1. monoclinic Sr2PdSe4 [P21/c, #14]: ML-r2SCAN+rVV10 hole mass 1.33 m_e
2. ThTe(110) deposited on Ba4Sb2O(001): ML-r2SCAN+rVV10 with HSE06 band edges (remark: this method failed a lab check) electron barrier -0.08 eV